Ba3Sr3Ge4Ru2O18 (311) (Fm-3m, #225) | ML-r2SCAN | work function φ: 4.1 eV